Using Na$_3$La$_2$Ta$_6$Ag$_3$O$_{21}$? Its ML-estimated conductivity effective mass of electrons is 0.397 m_e.